Estimates, from a fitted model

For each compound: ML-estimated enthalpy of formation from the elements [eV/atom]; ML-estimated bulk modulus [GPa]; ML-estimated average volume per atom [Å³]
Y5Fe2: -0.04 50 26
BaC3O7: -1.94 36.1 12.7
GdYO3: -3.86 144 14.5
KAgTe: -0.70 25.7 30
HfF2: -3.06 101 13.0
SrTaSi2: -0.47 95 21
Rb4LaCr2F13: -3.36 42.7 16.4
Fe2.8Rh0.2O4: -1.61 191 10.2
Na3ErF6: -3.57 46.3 13.7
C2S3O3: -0.48 9.1 17.9
Tm2W5O13: -2.58 184 11.9
CrSbIr: -0.25 148 18.2
BaSi2Pd2: -0.75 65 21
SrSc2(P2O7)2: -3.08 64 13.3
CrRu: 0.03 233 13.1
DyCr2 (Fd-3m, cubic): 0.08 90 17.6